Estimates, from a fitted model

For each compound: ML-estimated highest phonon frequency [meV]; ML-estimated bulk modulus K [GPa]; ML-estimated total thermal conductivity [W m⁻¹ K⁻¹]
AgGdO2 | 72 110 4.7
Mg3PO5F | 140 120 4.4
Bi2Pb2S7 | 46 40 0.75
Fe(ClO3)3 | 140 23 2.5
Ba2SrTeO6 | 92 110 1.7
Sc2Se2O7 | 110 64 3.1
Ti0.74Zr0.26O2 (Pbcn, #60) | 100 170 3.4
LaNaO2 | 55 78 3.3
NiO2 | 81 75 61
Ti2NF | 70 170 12
BBr2.9O0.1 (R-3c, #167) | 110 6.8 1.2
K2WCl6 | 44 17 1.2
SrYb2Ni2As4 | 30 76 5.6
YbRu2In2 | 31 110 12
La3AlTe6 (Cmc2_1, #36) | 33 42 0.74
FSn | 38 30 22
Li2Eu2Hf3O10 | 93 140 3.9
CuGe3PbS9 | 56 31 1.0
CrO1.71Se0.29 | 94 160 5.2
MnGa2 | 33 79 12
ordered Ba0.5Sr1.5NiMoO6 | 100 140 2.3
K0.8Rb0.2I | 14 12 1.5
Na8GdHg2P5 | 37 37 1.1
Na2GeWO6 | 110 90 2.6